According to ML-r2SCAN+rVV10, In₄₈S₅₂ glass (at.%) (remark: a learned potential made the glass) has a density of 5.1 g cm⁻³. According to ML-r2SCAN+rVV10, In₂O₃–HfO₂–TeO₂ glass (46 mol% In₂O₃, 39.4 mol% HfO₂, 14.6 mol% TeO₂) (remark: a learned potential made the glass) has a density of 7.4 g cm⁻³. At the ML-r2SCAN+rVV10 level, SiO₂–ZrO₂ glass (60 mol% SiO₂, 40 mol% ZrO₂) (remark: a learned potential made the glass) shows a density of 3.4 g cm⁻³. According to ML-r2SCAN+rVV10, amorphous As53Mg40Al7 oxide (remark: a learned potential made the glass) has a density of 4.0 g cm⁻³.